Learned estimates of DFT results (not first-principles results)

With ML-r2SCAN+rVV10, we obtain for monoclinic Ge2S5Sc2 [No. 6] an energy of formation of -1.3 eV/atom.